Estimates, from a fitted model

For each compound: ML-estimated optical dielectric constant; ML-estimated melting temperature [kelvins]
TbCdO3 is 4.3, 1800
K3CoO3 is 3.1, 1100
Na2Fe2O3 is 3.7, 1300
KTbGa6Te9S2 is 7.4, 1100
I41/a CaMo0.9S0.1O4 is 3.7, 1700
HfSnO4 is 4.0, 2400
HfBr4 (hafnium tetrabromide) is 3.7, 680
Ga2PtS4 is 6.9, 1300
W6Br2O11 is 5.8, 1600
NBrO3 is 3.1, 290
PbBr4 (lead tetrabromide) is 4.8, 390
EuTaO4 is 4.4, 2200
MnFeF5 is 2.4, 1000
LiEuI3 is 3.9, 830
Bi0.16Y0.84VS4 is 7.4, 1300
Dy0.15F3Lu0.85 is 2.3, 1400
K2Hg3Ge2Se6.4S1.6 (C2, No. 5) is 6.0, 830
DyCu4P12 is 14, 1200
ZrCoO3 is 4.5, 2000
Ca3As2 (calcium arsenide) is 7.3, 1800
AlCoNO is 5.0, 2000
Tb2CuO4 is 5.9, 2000
ClDyI4 is 4.6, 720
CsTlO2 is 4.6, 1200